Surrogate-model predictions

compound  theory  remark  ideal work of separation [J m-2]
Nd(0001)/SiC(111)B [F-43m] junction  ML-estimated r2SCAN+rVV10  this method failed a lab check: work of separation  3.88
rhombohedral CuAlO₂(01-12)/monoclinic Al₂O₃(100) junction  ML-estimated r2SCAN+rVV10  -  1.48
YB₄(110)/hexagonal GaN(10-10) junction  ML-estimated r2SCAN+rVV10  this method failed a lab check: work of separation  2.51
Ta₂GaC(0001)/ZrB₂(0001) junction  ML-estimated r2SCAN+rVV10  -  7.81